Estimates for ideal, clean interfaces

P63/mmc Ru(10-11) on I41md TaAs(103) was studied in ML-predicted r2SCAN+rVV10, where its work of separation equals 3.84 J/m².
a B1 TbTe(100)/orthorhombic P(010) stack was studied in ML-predicted r2SCAN+rVV10 (remark: this method failed a lab check: work of separation), where its work of separation equals 0.83 J/m².
Cmce Ga(111) on Pnma HfSi(001) was studied in ML-predicted r2SCAN+rVV10, where its work of separation equals 2.13 J/m².
a face-centered cubic Rh(100)/cubic CdTe(110) stack was studied in ML-predicted r2SCAN+rVV10 (remark: this method failed a lab check: work of separation), where its work of separation equals 2.09 J/m².
Within ML-predicted r2SCAN+rVV10, a tetragonal TmOI(001)/trigonal MgO<sub>2</sub>H<sub>2</sub>(0001) stack is found to have a work of separation of 0.21 J/m².
Within ML-predicted r2SCAN+rVV10, an orthorhombic YGe(010)/hexagonal Nb<sub>2</sub>GaC(0001) stack is found to have a work of separation of 3.65 J/m².
an A15 W(111)/cubic Laves phase PrMg<sub>2</sub>(111) stack was studied in ML-predicted r2SCAN+rVV10, where its work of separation equals 3.52 J/m².
a hexagonal Ta<sub>2</sub>GaC(0001)/tetragonal Zr<sub>2</sub>Si(211) stack was studied in ML-predicted r2SCAN+rVV10, where its work of separation equals 4.43 J/m².